# Surrogate-model predictions for materials that may not exist (not first-principles results)

When melt-quenched amorphous Te37Ge30Sb22S11 is calculated with ML-DFT-HSE06 (remark: a learned potential made the glass), the predicted E_gap (excl. tail states) is 1.3 eV.